# Surrogate-model predictions for materials that may not exist (not simulated directly)

We ran ML-r2SCAN+U on a (10-12)-oriented surface of CaNiO3 (space group P63/mmc) and found that its estimated E_g(surface) is 0.62 eV.
When a (001)-oriented surface of ordered Mg0.8Zn0.2S (space group I-4m2) is calculated with ML-DFT-r2SCAN, the estimated E_g(surface) is 3.50 eV.
When a (11-20)-oriented surface of Tl3POS3 (space group P63) is calculated with ML-DFT-r2SCAN, the estimated E_g(surface) is 2.21 eV.
When a (001)-oriented surface of MgWO4 (space group I41/a) is calculated with ML-DFT-r2SCAN, the estimated E_g(surface) is 4.15 eV.
We ran ML-DFT-r2SCAN on the (101) surface of Cu2CaGeSe4 (space group I-42m) and found that its estimated E_g(surface) is 0.75 eV.
We ran ML-DFT-r2SCAN on the (101) surface of Ti3Cu12Pt2PbO16 (space group P4mm) and found that its estimated E_g(surface) is 0.35 eV.
When a (11-20)-oriented surface of Cd16Te12SeS3 (space group R3m) is calculated with ML-r2SCAN+rVV10, the estimated E_g(surface) is 0.79 eV.
We ran ML-DFT-r2SCAN on a (102)-oriented surface of ordered GaAs0.5P0.5 (space group I-42d) and found that its estimated E_g(surface) is 1.22 eV.
When the (110) surface of KBaCa6In2P7 (space group Cm) is calculated with ML-DFT-r2SCAN, the estimated E_g(surface) is 1.09 eV.
When a (001)-oriented surface of BaAcAgSe2S (space group Cmcm) is calculated with ML-r2SCAN+rVV10, the estimated E_g(surface) is 1.74 eV.
We ran ML-DFT-r2SCAN on a (100)-oriented surface of RaSeO4 (space group Pnma) and found that its estimated E_g(surface) is 4.41 eV.
When a (010)-oriented surface of Cr2GeO5 (space group Cc) is calculated with ML-r2SCAN+U, the estimated E_g(surface) is 1.47 eV.
When a (102)-oriented surface of Rb3AsS4 (space group Pnma) is calculated with ML-r2SCAN+rVV10, the estimated E_g(surface) is 2.23 eV.
When a (001)-oriented surface of La2GaRhO6 (space group P21/c) is calculated with ML-DFT-r2SCAN, the estimated E_g(surface) is 0.98 eV.
We ran ML-DFT-r2SCAN on a (01-11)-oriented surface of Na2TcF6 (space group P-3m1) and found that its estimated E_g(surface) is 2.40 eV.
We ran ML-r2SCAN+rVV10 on a (10-10)-oriented surface of CaBi2Se4 (space group R-3m) and found that its estimated E_g(surface) is 0.99 eV.